Machine-learning estimates, not calculations

| compound | theory | remark | work of separation [J/m²] |
|---|---|---|---|
| Pm-3m TiRe(111) on top of Im-3m Na(111) | surrogate r²SCAN+rVV10 | - | 1.61 |
| P-3m1 SrMg2N2(0001) on top of Pa-3 ZnSe2(110) | surrogate r²SCAN+rVV10 | - | 1.2 |
| Pm-3n V3Ge(111) on top of Fm-3m Ac(111) | surrogate r²SCAN+rVV10 | - | 2.72 |
| Sr(001) deposited on baddeleyite-type HfO2(001) | surrogate r²SCAN+rVV10 | this method failed a lab check: a work of adhesion's change between two substrates | 1.44 |